Estimates for ideal, clean interfaces

When a film of Ca(001) on MoB₂(011̄2) (rhombohedral MoB₂ structure) is calculated with ML-r2SCAN+rVV10 (remark: this method has passed no lab check, and failed one on pairs that react), the W_sep is 2.44 J/m².

When the TaN(100) [Fm3̄m]/Mg₃Nb₆O₁₁(011̄2) [P3̄m1] interface is calculated with ML-r2SCAN+rVV10 (remark: this method failed a lab check: work of separation), the W_sep is 2.28 J/m².

We ran ML-r2SCAN+rVV10 on the CoB(210) [Pnma]/Ir₂Si(001) [Pnma] interface and found that its W_sep is 3.78 J/m².

We ran ML-r2SCAN+rVV10 on Au(111) on TiAl-ended Ti3AlN(001) (antiperovskite structure) (remark: this method has passed no lab check, and failed one on pairs that react) and found that its W_sep is 2.97 J/m².

We ran ML-r2SCAN+rVV10 on the Ti(0001) [P6₃/mmc]/Co₂Si(101) [Pnma] interface and found that its W_sep is 5.47 J/m².

We ran ML-r2SCAN+rVV10 on the ScPt₃(110) [Pm3̄m]/NbAs₂(201̄) [C2/m] interface and found that its W_sep is 3.14 J/m².

When P63/mmc TaS2(0001) on Im-3m Na(100) is calculated with ML-r2SCAN+rVV10, the W_sep is 1.55 J/m².

We ran ML-r2SCAN+rVV10 on a film of Ir(111) on Sc-terminated ScB₂(0001) (aluminium diboride structure) (remark: this method has passed no lab check, and failed one on pairs that react) and found that its W_sep is 5.14 J/m².

When the TiAlN₂(001) [P4/mmm] [rock salt (100)]/ScGe(001) [Cmcm] interface is calculated with ML-r2SCAN+rVV10, the W_sep is 1.62 J/m².

When the In(110) [I4/mmm]/CaAg(010) [Cmcm] interface is calculated with ML-r2SCAN+rVV10, the W_sep is 1.46 J/m².

We ran ML-r2SCAN+rVV10 on the AuI(001) [P4₂/ncm]/Cs₂O(0001) [R3̄m] interface and found that its W_sep is 0.31 J/m².

When the Cu₂ZnSnS₄(001) [I4̄]/Cu₂CdSnS₄(001) [I4̄2m] interface is calculated with ML-r2SCAN+rVV10, the W_sep is 0.95 J/m².